Machine-learning estimates for materials that may not exist (not calculations):

S2Ru2Sn (space group P4/mbm) | ML-r²SCAN | formation enthalpy -0.3 eV/atom
Hf6MnRu5(100) slab (space group Immm) | ML-RPBE | energy of oxygen adsorption with the revised Perdew–Burke–Ernzerhof (RPBE) functional -2.2 eV
single-layer BiOCl on a Sn (100) electrode | ML-r²SCAN+rVV10 with HSE06 band edges (remark: this method failed a lab check) | n-type Schottky barrier -0.2 eV
Rh5CuZn2B2 (space group P4/mbm), (221) surface | ML-r²SCAN | r²SCAN adsorption energy of NH3 -1.1 eV
Os (0001)/fluorite-type CaF2 (111) interface | ML-r²SCAN+rVV10 with HSE06 band edges | n-type Schottky barrier 4.1 eV
Ti8C5P3 (space group R-3m) | ML-r²SCAN | electron-phonon resistivity at 300 K 22 uOhm cm
RbCl (100) deposited on BeSiN2 (100) | ML-r²SCAN+rVV10 (remark: this method failed a lab check) | W_sep 0.7 J/m2
R-3m Ge4As2Te7(0001) on I4/mmm CaO2(001) | ML-r²SCAN+rVV10 (remark: this method failed a lab check) | W_sep 0.3 J/m2
La2Mg4IrTi (space group Amm2) | ML-r²SCAN | intraband plasma frequency 2.3 eV
Ag2ZnInI7 (space group Imm2), (011) surface | ML-r²SCAN | surface energy σ 0.1 J/m2
NbPtMn (space group P63/mmc), V(Pt)[0], platinum-rich environment | ML-r²SCAN | formation energy E_f 3.0 eV
Ba4Mg2NiSn (space group Pmn21) | ML-r²SCAN | formation enthalpy -0.2 eV/atom